# Properties predicted by machine learning for known or invented materials (not calculations)

Calculations on Cu3GeO5 (space group P21) with ML-DFT-r2SCAN yield a K_0 of 111 GPa.
Calculations on Al1 B1 Mg1 Te4 (space group I-4) with ML-DFT-r2SCAN yield an optical dielectric constant calculated with r2SCAN of 7.10.
With ML-DFT-r2SCAN, we obtain for As1 O13 Sn2 Sr4 Ta1 (space group P2_1) a ΔE_f of -2.58 eV atom⁻¹.
With an ML model of a dielectric-dependent hybrid + SOC, we obtain for the KTaxSb1−xO3 (x = 0.5)/potassium niobate heterojunction, (001) orientation, at the in-plane lattice constant of Sr0.5Pb0.5Zr0.75Ti0.25O3 (remark: this method failed a lab check) a valence-band offset (KTa0.5Sb0.5O3 minus KNbO3) of -0.50 eV.
With ML-DFT-r2SCAN, we obtain for Ba1 Ge2 Pt2 (space group Cmcm) an intrinsic resistivity at 300 K of 39.9 micro-ohm cm.
With ML-DFT-r2SCAN, we obtain for a dilute Sn solute in 3C-Ag a dissolution energy from the elemental solute of 0.04 eV.
Calculations on Lu4O4S3 (space group Amm2) with ML-DFT-r2SCAN yield an effective mass of electrons of 0.37 m₀.
With ML-r²SCAN+rVV10 with HSE06 band edges, we obtain for a K monovacancy (VK) in Fe1 K4 Te3 (space group Pnma) (Δμ at the growth limit of lowest defect ΔH_f) (remark: further charges may be stable) a formation energy with the Fermi level at midgap of 0.41 eV.
Calculations on Be in Au at 900 K with ML-DFT-r2SCAN yield a ΔG_seg (bulk → GB) of -0.51 eV.
With ML-DFT-r2SCAN, we obtain for YZn3 in contact with Ga2AsSb(110) a γ_int of 0.14 J m⁻².
Calculations on Al1 As1 Ni7 P1 (space group C2/c) with ML-DFT-r2SCAN yield an estimated bandgap of 0.00 eV.
Calculations on O2 Se1 Sm2 (space group Pmmn) with ML-DFT-PBEsol yield a modulus of rigidity (G) of 40.2 GPa.
With ML-r²SCAN+rVV10 with HSE06 band edges, we obtain for the Fm-3m Co2FeAl(100)/R-3c gallium fluoride (10-14) contact (remark: this method failed a lab check) a Schottky barrier Φ_n of 1.88 eV.
With ML-r²SCAN+rVV10, we obtain for As4 K2 S9 Sr1 (space group I2_13) an effective mass of electrons of 1.92 m₀.
With ML-DFT-r2SCAN, we obtain for CsCe2(PO4)3 (space group R-3c) an effective mass of electrons of 48 m₀.
With ML-HSE06 + SOC, we obtain for Al0.4375Ga0.5625As/Zn0.9375Cd0.0625Se on GaAs(110) (remark: this method failed a lab check) a valence-band offset (Al0.4375Ga0.5625As minus Zn0.9375Cd0.0625Se) of 0.74 eV.
Calculations on Co4 Zn1 Zr5 (space group P4/mmm) with ML-PBEsol + SOC yield an intrinsic resistivity at 300 K of 43.7 micro-ohm cm.
With ML-DFT-r2SCAN, we obtain for TaNb6Co6 (space group R-3m) a modulus of rigidity (G) of 85 GPa.
Calculations on Pd on Ge's site in Sr2GeO4 (space group P21/c) (in the growth that favours it most) with ML-r²SCAN with HSE06 band edges (remark: further charges may be stable) yield a formation energy with the Fermi level at midgap of 1.93 eV.
Calculations on Cr3 S5 Tl1 (space group C2/m) with ML-DFT-r2SCAN yield a hole effective mass m_h* of 1.85 m₀.
Calculations on C1 N3 Ta1 (space group C2/m) with ML-DFT-r2SCAN yield an electronic contribution to the dielectric constant of 7.08.
Calculations on O9 Ra2 Sr1 Ti3 (space group Cmm2) with ML-DFT-HSE06 yield an electronic contribution to the dielectric constant of 4.95.
With ML-DFT-r2SCAN, we obtain for the amorphous SiO2/HfO2 interface modified by an oxide layer of 75 at.% Ac and 25 at.% Ta on a cation basis (remark: a learned potential made the glass; this method failed a lab check; the HfO2 is largely crystalline) a ΔV_th of -0.496 V.
Calculations on the Sr0.5Pb0.5Sn0.5Ti0.5O3/BaxSr1−xTiO3 (x = 0.5) heterojunction, (001) orientation, at the in-plane lattice constant of SrZr0.25Hf0.75O3 with an ML model of a dielectric-dependent hybrid + SOC (remark: this method failed a lab check) yield a valence-band offset (Sr0.5Pb0.5Sn0.5Ti0.5O3 minus Ba0.5Sr0.5TiO3) of 0.23 eV.